Machine-learning estimates, not calculations

With estimated r²SCAN+rVV10, we obtain for cubic K₂Pt (110) with a cubic MgAg (100) overlayer (remark: this method failed a lab check: work of separation) a work of separation of 1.3 J/m².
Calculations on tetragonal Cs₂HgO₂ (001) with a monoclinic ZrTe₃ (001) overlayer with estimated r²SCAN+rVV10 (remark: this method failed a lab check: work of separation) yield a work of separation of 0.3 J/m².